Estimates from a network trained on simulations for known or invented materials.

According to ML-r2SCAN, tetragonal Ba$_{8}$V$_{7}$Ir$_{8}$O$_{45}$ [P4/mmm] has a Young's modulus (Y) of 133 GPa.
At the ML-r2SCAN level, V3Cs2O4 [C2/m] shows a Young's modulus (Y) of 66 GPa.
According to ML-r2SCAN, monoclinic Ni$_{3}$Sn$_{30}$Ge$_{10}$PtRh$_{16}$ [C2/m] has a Young's modulus (Y) of 122 GPa.
At the ML-r2SCAN+U level, Ga2AsO6 [Pc] shows a Young's modulus (Y) of 153 GPa.
According to ML-r2SCAN, tetragonal Mn4Si8Y [I4/mmm] has a Young's modulus (Y) of 263 GPa.
According to ML-r2SCAN+U, rhombohedral CaCo$_{3}$Mn$_{3}$IrO$_{12}$ [R-3] has a Young's modulus (Y) of 221 GPa.
According to ML-r2SCAN+U+rVV10, orthorhombic Tl$_{3}$VBr$_{5}$ [Ibam] has a Young's modulus (Y) of 22 GPa.
According to ML-r2SCAN, monoclinic Sr$_{2}$AgGa$_{3}$ [Cm] has a Young's modulus (Y) of 69 GPa.
According to ML-r2SCAN, tetragonal La$_{2}$ScTa$_{3}$Sn$_{3}$ [P4/nmm] has a Young's modulus (Y) of 105 GPa.
At the ML-r2SCAN+rVV10 level, tetragonal ordered Hg$_{0.5}$Zn$_{0.5}$Se [P-4m2] shows a Young's modulus (Y) of 52 GPa.
According to ML-r2SCAN, monoclinic Th$_{3}$ZrTl$_{8}$Te$_{9}$S$_{3}$ [C2] has a Young's modulus (Y) of 30 GPa.
According to ML-r2SCAN, triclinic Ag$_{2}$BaSiO$_{4}$ [P1] has a Young's modulus (Y) of 65 GPa.
At the ML-r2SCAN+rVV10 level, monoclinic Ba$_{3}$Zn$_{2}$Pt$_{4}$ [C2/m] shows a Young's modulus (Y) of 61 GPa.
At the ML-r2SCAN+rVV10 level, Sr3SiPt3Au4 [C2/m] shows a Young's modulus (Y) of 70 GPa.
According to ML-r2SCAN+rVV10, ScGaO [Cmm2] has a Young's modulus (Y) of 107 GPa.
At the ML-r2SCAN+rVV10 level, monoclinic NiAu$_{4}$S$_{3}$ [C2] shows a Young's modulus (Y) of 38 GPa.